ML-DFT-r2SCAN gives AlRu$_6$Mo$_5$ (P3m1) an E$_f$ of -0.1 eV/atom. ML-r2SCAN with HSE06 band edges predicts that a missing Ca atom (v$_{Ca}$) in Ti$_4$CaO$_9$ (Pmmn) (at the allowed chemical potentials that minimize its formation energy) (remark: further charges may be stable) has a defect formation energy at mid-gap of 1.8 eV. ML-RPBE predicts that the (10$\bar{1}$0) surface of Ti$_3$GaN$_2$ (P6$_3$/mmc) has a DFT (RPBE) adsorption energy for N* of -1.2 eV. ML-DFT-HSE06 gives Mg$_3$CaGeN$_4$ (Cm) an ion-clamped dielectric constant of 4.9. ML-HSE06+SOC gives Zn0.125Cd0.8125Mg0.0625Te/MgSe0.3125Te0.6875 on CdTe(110) (remark: this method failed a lab check) a conduction band step from the first layer to the second layer of 0.5 eV. ML-r2SCAN+rVV10 with HSE06 band edges gives a C-for-N substitution (C$_{N}$) in PtN$_2$S$_2$ (C2/m) (remark: further charges may be stable) a transition level ε(0/−) measured from the VBM of 2.0 eV. ML-r2SCAN with HSE06 band edges gives Hf on N's site in Ca3MoN4 (Pmn21) (remark: further charges may be stable) a transition level ε(0/−) measured from the VBM of 2.9 eV. ML-r2SCAN+rVV10 predicts that ML Bi$_2$Se$_3$ contacted by Hf(10$\bar{1}$0) has an unrelaxed work of separation W$_{sep}$ of 5.5 J/m². ML-r2SCAN+rVV10 predicts that amorphous C$_{49}$Si$_{32}$N$_{19}$ (2.701 g/cm3) (remark: a learned potential made the glass) has a Young's modulus of 246 GPa. ML-r2SCAN+rVV10 with HSE06 band edges gives Cmcm HfGe2(010) on P63/mmc BaNiO3(11-20) (remark: this method failed a lab check) an electron barrier height of 0.5 eV. ML-DFT-r2SCAN predicts that Zn$_2$AsI (Pna2$_1$) (temperature: 300) has an isotopically pure average lattice thermal conductivity at room temperature (r2SCAN, BTE) of 0.7 W m-1 K-1. ML-DFT-r2SCAN predicts that rubidium dititanate (P$\bar{6}$m2) has an ε$_{elec}$ from r2SCAN of 4.0. ML-DFT-r2SCAN predicts that Cu$_2$MgBa$_6$ (Immm) has an estimated band gap E$_g$ of 0.0 eV. ML-DFT-r2SCAN gives an isolated Ga solute atom in fcc copper a solution energy relative to the elemental solute of -0.4 eV. ML-r2SCAN with HSE06 band edges predicts that an Al-for-Ge substitution (Al$_{Ge}$) in cadmium germanium arsenide (I$\bar{4}$2d) (remark: further charges may be stable) has a transition level ε(0/−) measured from the VBM of 0.0 eV. ML-r2SCAN+U gives Co$_2$Ti$_3$WP$_6$O$_{24}$ (R3) a rigidity modulus of 56 GPa. ML-DFT-r2SCAN gives GaNb$_4$C$_2$ (Cmcm) a rigidity modulus of 112 GPa. ML-DFT-HSE06 gives Ir$_3$AcBa$_4$O$_{12}$ (C2/m) an estimated band gap E$_g$ of 1.0 eV. ML-DFT-HSE06 gives a missing Ge atom (v$_{Ge}$) in GaSr$_3$GeAs$_2$P (P2$_1$/m) (remark: further charges may be stable) a transition level ε(+/0) measured from the VBM of 0.4 eV. ML-r2SCAN+rVV10 gives amorphous Si$_{0.8}$Mg$_{0.2}$O$_{0.72}$N$_{0.72}$ (remark: a learned potential made the glass) a density (d) of 2.8 g/cc. ML-DFT-r2SCAN gives Mn$_2$Ho$_2$S$_3$O$_{15}$ (P2) (remark: 4f levels left out) an estimated band gap E$_g$ of 1.7 eV. ML-r2SCAN+rVV10 gives PdNa$_2$Br$_6$ (P2$_1$/c) a K$_0$ of 19 GPa. ML-r2SCAN+rVV10 predicts that ML SnS$_2$ contacted by Sc(0001) has an unrelaxed work of separation W$_{sep}$ of 9.0 J/m². ML-r2SCAN+rVV10 gives S-terminated Ti$_2$SC(0001) with a Nb(110) overlayer (remark: this method failed a lab check) a work of separation W$_{sep}$ of 3.4 J/m².